# Surrogate-model predictions (not first-principles results)

ML-r²SCAN predicts that CrPt/amorphous ZrO2 (remark: a learned potential made the glass) has a work of separation with slabs frozen at the interface geometry of 2.66 J/m2.

ML-r²SCAN gives Mo3Ga/amorphous HfSiO4 (remark: a learned potential made the glass) a work of separation with slabs frozen at the interface geometry of 0.90 J/m2.

ML-r²SCAN gives Au3Cu/amorphous Al2O3 (remark: a learned potential made the glass) a work of separation with slabs frozen at the interface geometry of 0.66 J/m2.

ML-r²SCAN gives crystalline IrNi/amorphous ZrO2 (remark: a learned potential made the glass) a work of separation with slabs frozen at the interface geometry of 1.62 J/m2.

ML-r²SCAN gives FeSi3/amorphous Al2O3 (remark: a learned potential made the glass) a work of separation with slabs frozen at the interface geometry of 1.22 J/m2.

ML-r²SCAN predicts that largely disordered AlAu/amorphous HfO2 (remark: a learned potential made the glass) has a work of separation with slabs frozen at the interface geometry of 2.27 J/m2.

ML-r²SCAN gives AlSr/amorphous ZrO2, interfacial oxygen 2 nm⁻² (remark: a learned potential made the glass) a work of separation with slabs frozen at the interface geometry of 2.81 J/m2.

ML-r²SCAN gives crystalline Mo3TcN4/amorphous Al2O3, interfacial oxygen 7 nm⁻² (remark: a learned potential made the glass) a work of separation with slabs frozen at the interface geometry of 2.66 J/m2.

ML-r²SCAN predicts that crystalline Nb3HfN4/amorphous HfO2 (remark: a learned potential made the glass) has a work of separation with slabs frozen at the interface geometry of 2.02 J/m2.

ML-r²SCAN gives Tc3Si/amorphous ZrO2 (remark: a learned potential made the glass) a work of separation with slabs frozen at the interface geometry of 2.14 J/m2.

ML-r²SCAN predicts that Ag3Si/amorphous HfO2 (remark: a learned potential made the glass) has a work of separation with slabs frozen at the interface geometry of 0.91 J/m2.

ML-r²SCAN gives OsZr/amorphous Al2O3 (remark: a learned potential made the glass) a work of separation with slabs frozen at the interface geometry of 3.02 J/m2.

ML-r²SCAN gives crystalline Hf3YN4/amorphous HfSiO4 (remark: a learned potential made the glass) a work of separation with slabs frozen at the interface geometry of 1.26 J/m2.

ML-r²SCAN predicts that crystalline TaMgN2 on amorphous Al2O3 (remark: a learned potential made the glass) has a work of separation with slabs frozen at the interface geometry of 1.73 J/m2.

ML-r²SCAN gives Ti3Ta on amorphous ZrO2 with 7 O/nm² between them (remark: a learned potential made the glass) a work of separation with slabs frozen at the interface geometry of 3.52 J/m2.

ML-r²SCAN predicts that La3Lu/amorphous ZrO2 (remark: a learned potential made the glass) has a work of separation with slabs frozen at the interface geometry of 4.10 J/m2.

ML-r²SCAN predicts that crystalline Al3Mo/amorphous HfSiO4 (remark: a learned potential made the glass) has a work of separation with slabs frozen at the interface geometry of 1.15 J/m2.

ML-r²SCAN predicts that crystalline SnC on amorphous Al2O3 (remark: a learned potential made the glass) has a work of separation with slabs frozen at the interface geometry of 1.12 J/m2.

ML-r²SCAN predicts that crystalline Tl/amorphous Al2O3, interfacial oxygen 7 nm⁻² (remark: a learned potential made the glass) has a work of separation with slabs frozen at the interface geometry of 2.20 J/m2.

ML-r²SCAN gives largely disordered Y3Mo/amorphous HfSiO4 (remark: a learned potential made the glass) a work of separation with slabs frozen at the interface geometry of 3.55 J/m2.

ML-r²SCAN gives crystalline Hf3TiC4/amorphous HfO2, interfacial oxygen 4.5 nm⁻² (remark: a learned potential made the glass) a work of separation with slabs frozen at the interface geometry of 3.67 J/m2.

ML-r²SCAN gives largely disordered Ag3Ru/amorphous HfO2, interfacial oxygen 7 nm⁻² (remark: a learned potential made the glass) a work of separation with slabs frozen at the interface geometry of 2.81 J/m2.

ML-r²SCAN predicts that NbRu/amorphous HfO2 (remark: a learned potential made the glass) has a work of separation with slabs frozen at the interface geometry of 2.84 J/m2.

ML-r²SCAN gives crystalline Ta3ZrN4 on amorphous HfSiO4 with 7 O/nm² between them (remark: a learned potential made the glass) a work of separation with slabs frozen at the interface geometry of 3.00 J/m2.

ML-r²SCAN gives Be3W/amorphous HfO2, interfacial oxygen 4.5 nm⁻² (remark: a learned potential made the glass) a work of separation with slabs frozen at the interface geometry of 3.63 J/m2.

ML-r²SCAN gives Ga3Mg on amorphous ZrO2 (remark: a learned potential made the glass) a work of separation with slabs frozen at the interface geometry of 1.54 J/m2.

ML-r²SCAN gives largely disordered CaW/amorphous Al2O3, interfacial oxygen 4.5 nm⁻² (remark: a learned potential made the glass) a work of separation with slabs frozen at the interface geometry of 2.80 J/m2.

ML-r²SCAN predicts that Si3Bi/amorphous Al2O3 (remark: a learned potential made the glass) has a work of separation with slabs frozen at the interface geometry of 0.76 J/m2.

ML-r²SCAN predicts that MnSi3/amorphous SiO2 (remark: a learned potential made the glass) has a work of separation with slabs frozen at the interface geometry of 0.46 J/m2.

ML-r²SCAN gives Sr3W/amorphous SiO2 (remark: a learned potential made the glass) a work of separation with slabs frozen at the interface geometry of 2.99 J/m2.

ML-r²SCAN gives La3Ti/amorphous HfO2 (remark: a learned potential made the glass) a work of separation with slabs frozen at the interface geometry of 3.28 J/m2.

ML-r²SCAN predicts that IrFe/amorphous ZrO2 (remark: a learned potential made the glass) has a work of separation with slabs frozen at the interface geometry of 2.25 J/m2.